Approximate values from a learned model for real and hypothetical materials (not calculations).

ML-r2SCANh run on Sc3In3B2N8 (Cm, monoclinic) (remark: without LO-TO splitting) finished: top optical phonon = 1089 cm-1
ML-DFT-r2SCAN run on LiH3F4 (R-3c, rhombohedral) finished: mean electron mass = 0.64 m_e
ML-r2SCAN with HSE06 band edges run on Ba2InTaO6 (P21/c), O vacancy, in the growth that favours it most (remark: further charges may be stable) finished: formation energy with Fermi level in mid gap = 1.18 eV
ML-r2SCAN+rVV10 with HSE06 band edges run on single-layer BiOBr/Cu (100) (remark: this method failed a lab check) finished: electron barrier = -0.51 eV